Au substituting for Zr in La2Zr2O7 pyrochlore (in the growth that favours it most) was studied in ML-r2SCAN with HSE06 band edges (remark: further charges may be stable), where its defect formation enthalpy with the Fermi energy at midgap equals 1.7 eV.
Within an ML model of the study of a defect (r2SCAN, against HSE06's band edges), antisite Si on the Ge sublattice in monoclinic GeSiO4 (space group C2) (remark: further charges may be stable) is found to have a formation energy of the defect with the Fermi level at mid-gap, under growth conditions that favour it of -0.1 eV.
A vacant Be site in tetragonal Be4As2Te (space group P42/nmc) (in the growth that favours it most) was studied in ML-r2SCAN+rVV10 with HSE06 band edges (remark: further charges may be stable), where its defect formation enthalpy with the Fermi energy at midgap equals 0.2 eV.
Within ML-r2SCAN with HSE06 band edges, Te on Ca's site in Ca2SiO4 (space group P21/c) (in the growth that favours it most) (remark: further charges may be stable) is found to have a defect formation enthalpy with the Fermi energy at midgap of 2.7 eV.
Within ML-r2SCAN with HSE06 band edges, In on Al's site in AlAs (space group P63mc) (in the growth that favours it most) (remark: further charges may be stable) is found to have a defect formation enthalpy with the Fermi energy at midgap of 0.1 eV.
Fe on Sn's site in Ag2BeSnS4 (space group I-4) (in the growth that favours it most) was studied in ML-r2SCAN with HSE06 band edges (remark: further charges may be stable), where its defect formation enthalpy with the Fermi energy at midgap equals 0.7 eV.
Pm substituting for Ca in orthorhombic Ca3B2N4 (space group Pnnm) (in the growth that favours it most) was studied in ML-r2SCAN with HSE06 band edges (remark: further charges may be stable), where its defect formation enthalpy with the Fermi energy at midgap equals -0.4 eV.
A vacant Ga site in monoclinic Ta3Al2GaO12 (space group P21/m) (in the growth that favours it most) was studied in ML-r2SCAN with HSE06 band edges (remark: further charges may be stable), where its defect formation enthalpy with the Fermi energy at midgap equals 2.8 eV.
Ir substituting for Fe in orthorhombic FeTe2 (space group Pnnm) was studied in an ML model of the study of a defect (r2SCAN, against HSE06's band edges) (remark: further charges may be stable), where its formation energy of the defect with the Fermi level at mid-gap, under growth conditions that favour it equals 0.5 eV.
Within ML-r2SCAN with HSE06 band edges, Gd on La's site in La2O3 (space group Ia-3) (in the growth that favours it most) (remark: further charges may be stable) is found to have a defect formation enthalpy with the Fermi energy at midgap of -0.1 eV.
Within ML-r2SCAN with HSE06 band edges, interstitial H in tetragonal La2Cu2O2TeS (space group P4mm) (in the growth that favours it most) (remark: further charges may be stable) is found to have a defect formation enthalpy with the Fermi energy at midgap of 1.7 eV.
Within ML-r2SCAN with HSE06 band edges, Sc substituting for Ti in orthorhombic TiO2 (space group Pbcn) (in the growth that favours it most) (remark: further charges may be stable) is found to have a defect formation enthalpy with the Fermi energy at midgap of 0.5 eV.